Output of a DFT surrogate for known or invented materials (not calculations)

Formula; Symmetry; Functional; Remark; Result
Ba₂K₂Te₃; C2/m, No. 12; ML-r2SCAN+rVV10; -; inverse volume compressibility 19 GPa
Ba₆ThO₈; Fm-3m, No. 225; ML-r2SCAN+U; -; predicted min. direct gap 3.11 eV
BaZr2ZnAuO9; I-4; ML-r2SCAN shifted to the HSE06 gap; -; direct-transition absorption onset at α = 10 × 10⁴ cm⁻¹ 1.62 eV
FeSnTe₃; C2/m, No. 12; ML-r2SCAN+rVV10; -; lattice vibrational free energy at 100 K 10.7 meV atom⁻¹
B₇₆N₁₇Si₇ glass (2.456 g/cc); -; ML-r2SCAN+rVV10; "a learned potential made the glass; the potential biases the coordination"; average CN 4.8
C₆H₃Br₃O₂; P2₁2₁2₁, No. 19; ML-r2SCAN+rVV10; -; E_coh per atom 4.71 eV atom⁻¹
TiSn₂PtS₈; R-3m, No. 166; ML-r2SCAN+rVV10; -; hole DOS effective mass 2.80 m0
Ti₅Zn₁₁Cu₆Au; Imm2, No. 44; ML-r2SCAN; -; speed of sound (transverse waves) 2.68 km/s